Output of a DFT surrogate.

a-Si0.5Al0.39Sr0.11O0.901N0.529
functional: ML-HSE06
remark: a learned potential made the glass
predicted gap with tail states: 4.3 eV

KMo6S12 (P-1, triclinic)
functional: ML-r²SCAN
modulus of rigidity (G): 17 GPa